Surrogate-model predictions

formula	space group	system	functional	remark	result
Cu2O	Pn-3m	Sc on Cu's site next to interstitial vanadium (V, which isn't a vacancy)	ML-predicted DFT-HSE06	shallow levels aren't counted	(+2/+3) level relative to the valence band maximum 0.29 eV
zinc-blende BAs	-	fluorine at an arsenic site next to interstitial hydrogen	ML-predicted HSE06	shallow levels aren't counted	transition level above valence band (0/-1) 1.35 eV
HfZrO4	Pc	complex of C at a site normally held by O and Sr substituting for Hf at nearest-neighbour separation, an ordered alloy	ML-HSE06	shallow levels aren't counted	(+4/+2) level measured from the valence band maximum 2.86 eV
hexagonal La2O3	-	Lu at a site normally held by La next to N substituting for O	ML-estimated HSE06	shallow levels aren't counted	+5/+4 level, VBM-referenced 1.24 eV
o-HfO2	Pca21	La_Hf-S_O complex	ML-HSE06	shallow levels aren't counted	transition level above valence band (+3/+1) 1.61 eV
bixbyite In2O3	Ia-3	complex of Y on the In site and a F_i interstitial	surrogate HSE06	shallow levels aren't counted	location of ε(+1/0) above the valence band edge 0.16 eV
α-quartz GeO2	P3121	La_Ge-Cl_i pair	ML-HSE06	shallow levels aren't counted	E(+2/+1) − E_VBM 0.73 eV
fluorite CaF2	-	Mg on Ca's site next to interstitial Cl	ML-predicted HSE06	shallow levels aren't counted	ε(+2/+1) above the valence band maximum 0.81 eV
4H-SiC	P63mc	B on Si's site next to F on C's site	ML-estimated HSE06	shallow levels aren't counted	+1/0 ionization level above the VBM 1.9 eV
C	Fd-3m	Se_C substitutional defect paired with Bi substituting for C at nearest-neighbour distance	surrogate HSE06	shallow levels aren't counted	ε(+3/+1) referenced to the valence band edge 0.59 eV
InGaZnO4	P2/m	nearest-neighbor pair of lanthanum in place of one indium atom and beryllium in place of one zinc atom, an ordered alloy	surrogate HSE06	shallow levels aren't counted	transition level above valence band (+1/0) 0.42 eV
α-quartz SiO2	-	extra, interstitial nitrogen atom beside boron on the silicon site	ML-estimated HSE06	shallow levels aren't counted	transition level above valence band (+2/+1) 0.42 eV
α-Al2O3	-	Nb on Al's site next to interstitial N	surrogate HSE06	shallow levels aren't counted	E(0/-1) − E_VBM 5.74 eV
beta-Ga2O3	-	tungsten replacing a gallium atom paired with an extra, interstitial chromium atom	surrogate HSE06	shallow levels aren't counted	+2/+1 level, VBM-referenced 2.82 eV
cassiterite (SnO2)	-	P substituting for O paired with Se on the O site	ML-estimated HSE06	shallow levels aren't counted	(+5/+3) level measured from the valence band maximum 1.07 eV
cubic GaAs	-	F on As's site next to F on As's site	ML-estimated HSE06	shallow levels aren't counted	energy of the +2/0 transition above the valence band top 0.65 eV